Q: What does ML-r²SCAN give for AlV4 in No. 87?
A: The reflectivity (450 nm) is 54.4 %.